# ML estimates for real and hypothetical materials (not calculations)

| crystal | symmetry | method | result |
|---|---|---|---|
| AgIn3Pd8Pt4 | P4/mmm | ML-DFT (r2SCAN) | Drude plasma frequency 4.69 eV |
| Cu7Pt4W | P-1 | ML-DFT (r2SCAN) | Drude plasma frequency 3.75 eV |
| Al5Y4 | P6/mmm | ML-r2SCAN, from the Fermi surface | average plasma frequency 3.03 eV |
| Cu3Ga5La2 | P4mm | ML-DFT (r2SCAN) | Drude plasma frequency 4.83 eV |
| BiAl4C3 | P63/mmc | ML-DFT (r2SCAN) | Drude plasma frequency 4.63 eV |
| Ag5Rh6Zn | Immm | ML-DFT (r2SCAN) | plasma energy ħω_p (r2SCAN) 4.08 eV |
| Cu17Rh4ScZn18 | P21 | ML-DFT (r2SCAN) | Drude plasma frequency 3.89 eV |
| Ba3In4Sr2 | P-3m1 | ML-DFT (r2SCAN) | Drude plasma frequency 2.65 eV |